Estimates for ideal, clean interfaces

| Compound | Theory | Remark | Work per unit area to separate the interface into two free surfaces [J m⁻²] |
|---|---|---|---|
| Hf₂Te (100) on top of SiO₂ (100) (I4̄2d) | estimated r2SCAN+rVV10 | this method failed a lab check: work of separation | 2.12 |
| Nb₃Te (100) on top of PbTe (100) | estimated r2SCAN+rVV10 | this method failed a lab check: work of separation | 1.77 |